Predictions of a model fitted to DFT (not simulated directly):

When interstitial hydrogen ($\mathrm{H_{i}}$) in O$_2$Te (C2/c, monoclinic) is calculated with ML-r²SCAN+rVV10 with HSE06 band edges (remark: further charges may be stable), the E(1+/0) - E$_{VBM}$ is 2.75 eV.